Approximate values from a learned model for real and hypothetical materials:

Zr(CO3)2 [I-42d] / ML-r²SCAN+rVV10 / formation energy: -2.13 eV/atom
Zn3Sn2O7 [Cmc21], (110) surface / ML-r2SCAN / IP: 6.78 eV
CaHPO4 [P1] / ML-r²SCAN, quasi-harmonic to first order / mean linear thermal expansion coefficient at 300 K from r2SCAN: 11.4 ppm/K
Cs3Ag3Sn2 [R-3m] / ML-r²SCAN+rVV10 / average electron effective mass: 0.44 m_e